Within ML-r²SCANh, TeNb2S6 (No. 15) is found to have an ε_∞ of 9.9.
Within ML-HSE06, AcScO3 (No. 62) is found to have an ε_∞ of 4.24.
SrSb2O6 (No. 162) was studied in ML-HSE06, where its ε_∞ equals 3.14.
Ca8Ti15SiO40 (No. 8) was studied in ML-r²SCAN, where its r2SCAN electronic dielectric constant equals 4.39.
CsZnPO4 (No. 33) was studied in ML-r²SCAN and HSE06, where its ε_∞ equals 2.50.
Sc4Be2Au2Se11 (No. 147) was studied in ML-r²SCAN, where its r2SCAN electronic dielectric constant equals 10.1.
Within ML-HSE06, Ni2ScMoO6 (No. 1) is found to have an ε_∞ of 5.31.
K3HfS3 (No. 12) was studied in ML-r²SCAN, where its r2SCAN electronic dielectric constant equals 4.28.
Lu3Sc3AlInO12 (No. 14) was studied in ML-HSE06, where its ε_∞ equals 3.93.
Within ML-r²SCAN, LiHfNiAl (No. 216) is found to have an ε_∞ of 20.9.
Within ML-r²SCAN+U and HSE06, CrAs3O9 (No. 14) is found to have an ε_∞ of 2.96.
Na4PbO3 (Cc) was studied in ML-HSE06, where its ε_∞ equals 3.42.